# Properties predicted by machine learning for real and hypothetical materials (not calculations)

formula & theory & remark & energy of formation from the elements [eV per atom] \\
\hline
amorphous 67.8ZnO-11.1Ga$_2$O$_3$-21.1SrO (mol%) & ML-r2SCAN+rVV10 & a learned potential made the glass & -1.9 \\
amorphous As17In7Te67S9 & ML-r2SCAN+rVV10 & a learned potential made the glass & 0.0 \\
amorphous Fe$_{70}$B$_{23}$Co$_7$ & ML-DFT-r2SCAN & a learned potential made the glass & 0.0 \\
amorphous 53.8Y$_2$O$_3$-46.2BaO (mol%) & ML-r2SCAN+rVV10 & a learned potential made the glass & -3.5 \\
amorphous Si42Al34B16Co8 oxide & ML-r2SCAN+rVV10 & a learned potential made the glass & -2.9 \\
amorphous Si29As71 & ML-r2SCAN+rVV10 & a learned potential made the glass & 0.0 \\
amorphous Si80B11Nb9 oxide & ML-r2SCAN+rVV10 & a learned potential made the glass & -2.9 \\
amorphous 63.6SrO-33.8HfO$_2$-2.6B$_2$O$_3$ (mol%) & ML-r2SCAN+rVV10 & a learned potential made the glass & -3.4 \\
amorphous Si$_{0.94}$Al$_{0.06}$O$_{0.52}$N$_{0.966}$ & ML-r2SCAN+rVV10 & a learned potential made the glass & -1.6 \\
amorphous Sb$_{29}$Si$_{23}$S$_{48}$ & ML-r2SCAN+rVV10 & a learned potential made the glass & -0.4 \\
amorphous In$_9$Ge$_{18}$Te$_{73}$ & ML-r2SCAN+rVV10 & a learned potential made the glass & 0.0 \\
amorphous 77.9ZrO$_2$-16.3P$_2$O$_5$-5.8HfO$_2$ (mol%) & ML-r2SCAN+rVV10 & a learned potential made the glass & -3.3 \\
amorphous Cu$_{51}$Si$_{18}$Nb$_{31}$ & ML-DFT-r2SCAN & a learned potential made the glass & -0.1 \\
amorphous 89.5ZrO$_2$-10.5Ga$_2$O$_3$ (mol%) & ML-r2SCAN+rVV10 & a learned potential made the glass & -3.4 \\
amorphous Si51N42In7 oxide & ML-r2SCAN+rVV10 & a learned potential made the glass & -2.2 \\
amorphous 77Al$_2$O$_3$-23HfO$_2$ (mol%) & ML-r2SCAN+rVV10 & a learned potential made the glass & -3.3 \\